Compound, Symmetry, System, Functional, Remark, Result
LaAlSb2, P4/nmm, (101) surface, ML-r²SCAN+rVV10, -, work function φ 4.27 eV
CdGaSbS, Pmm2, (110) surface, ML-r²SCAN+rVV10, -, surface energy 0.54 J/m^2
LaHfZnGa3Al10, P4mm, -, ML-r2SCAN, -, intrinsic resistivity at 300 K 15.4 μΩ cm
Zn3AuLa4, P4/mmm, (001) face, ML-r2SCAN, -, surface energy 1.01 J/m^2
K3Na(SeS)(CO3), P1, -, ML-r2SCAN, -, high-frequency dielectric constant 2.70
Rb2La6Al2S15, I4mm, -, ML-HSE06, -, estimated band-gap energy 1.95 eV
Y3Gd5O12, R3c, -, ML-r2SCAN, -, electronic contribution to the dielectric constant from r2SCAN 3.94
amorphous Al75Lu25 oxide, -, -, ML-r²SCAN+rVV10, a learned potential made the glass, Young's modulus (Y) 137 GPa